Within ML-DD-RSH-CAM, Si vacancy in Cu2SiTeSe2 [Imm2] (remark: further charges may be stable) is found to have an E(-/0) - E_VBM of 0.4 eV.

amorphous Al–Ca–O (33.7 at.% Al, 7.9 at.% Ca and 58.4 at.% O) was studied in ML-r2SCAN+rVV10 (remark: a learned potential made the glass), where its energy of formation from the elements equals -3.3 eV per atom.

Within ML-r2SCAN+rVV10, the In(101)/β-gallia-type Ga₂O₃(100) interface (remark: this method failed a lab check) is found to have a work of separation of 0.5 J/m².

The (110) surface of ScZrNiCu [F-43m] was studied in ML-DFT (r2SCAN), where its surface energy γ equals 1.6 J/m².

magnesium palladium chloride (MgPdCl₆) [R3̄] was studied in ML-hybrid DFT (HSE06), where its high-frequency relative permittivity equals 4.4.

In0.125Ga0.875As0.8125P0.1875/Si0.4375Ge0.5625 on AlAs0.5P0.5(110) was studied in ML-HSE06+SOC (remark: this method failed a lab check), where its conduction band offset ΔEc (positive if lower in the first layer) equals -0.2 eV.

A neutral O vacancy in Ba3Y2H2O5 [Imm2] (O-rich) was studied in ML-DFT (PBEsol), where its formation enthalpy equals 6.1 eV.

Within ML-DFT (r2SCAN), amorphous As80Al20 oxide (remark: a learned potential made the glass) is found to have a predicted bandgap with tail states of 3.4 eV.

P-3m1 Ag2BaS2(0001) on P4/nmm SrTiN2(001) was studied in ML-r2SCAN+rVV10 with HSE06 band edges, where its valence band offset ΔEv (positive if lower in the substrate) equals -1.0 eV.

Within ML-r2SCAN+rVV10, amorphous Ga56Fe30La14 oxide (remark: a learned potential made the glass) is found to have an E of 97 GPa.

Within ML-r2SCAN+U, Sb₁₆ZnNi₇O₄₈ [C2/m] is found to have a predicted Eg of 1.4 eV.

a ZrOs₂ contact to AlSb(110) was studied in ML-r2SCAN with HSE06 band edges (remark: this method failed a lab check), where its electron barrier height equals 0.8 eV.